GePo (Pnma), (001) surface / ML-r2SCAN+rVV10 / estimated gap at face 0.21 eV
Ga₇ScP₈(111) surface (No. 216) / ML-r²SCAN / estimated gap at face 0.93 eV
TiBaO₃(121) surface (No. 74) / ML-r²SCAN / estimated gap at face 2.26 eV
AlAsTe(201) surface (No. 198) / ML-r²SCAN / estimated gap at face 0.61 eV
GaBiN₂(010) surface (No. 26) / ML-r²SCAN / estimated gap at face 0.83 eV
AlInO₃(0001) surface (No. 148) / ML-r²SCAN / estimated gap at face 3.02 eV
Ba₃SiF₆(010) surface (No. 14) / ML-r²SCAN / estimated gap at face 1.66 eV
Ca2La2CoTe2O12 (R-3), (10-10) surface / ML-r2SCAN+U / estimated gap at face 2.60 eV
BaAg2MgAs2O8 (P-3), (0001) surface / ML-r²SCAN / estimated gap at face 2.51 eV
Sc₆H₃Li₂N₃O₇(101) surface (No. 4) / ML-r2SCAN+rVV10 / estimated gap at face 2.68 eV
Hg₂AgCa₂P₃(101̄1) surface (No. 194) / ML-r²SCAN / estimated gap at face 0.19 eV
C12H10MgO5S (C2/c), (021) surface / ML-r2SCAN+rVV10 / estimated gap at face 2.95 eV
MgInO3 (P-1), (112) surface / ML-r2SCAN+U / estimated gap at face 1.72 eV
UO₃(011̄2) surface (No. 167) / ML-r²SCAN / estimated gap at face 1.76 eV
Rb₃GeF₇(100) surface (No. 127) / ML-r²SCAN / estimated gap at face 5.39 eV
GdCl3 (C2/m), (010) surface / ML-r2SCAN+rVV10 / estimated gap at face 4.04 eV
ZrCu₂Te₂Se(131) surface (No. 12) / ML-r²SCAN / estimated gap at face 0.30 eV
PdKRbTeO₅(001) surface (No. 11) / ML-r²SCAN / estimated gap at face 1.66 eV
β-Ca₃N₂(0001) surface / ML-r²SCAN / estimated gap at face 0.45 eV
MgSiAs₂(110) surface (No. 122) / ML-r²SCAN / estimated gap at face 1.09 eV
ZnGeN₂(201) surface (No. 115) / ML-r²SCAN / estimated gap at face 1.18 eV
SnAg₂Te₂Se(100) surface (No. 36) / ML-r2SCAN+rVV10 / estimated gap at face 0.10 eV
CaSr₂TeO₆(101) surface (No. 12) / ML-r²SCAN / estimated gap at face 2.84 eV
HfCs₄O₄(001) surface (No. 14) / ML-r2SCAN+rVV10 / estimated gap at face 2.55 eV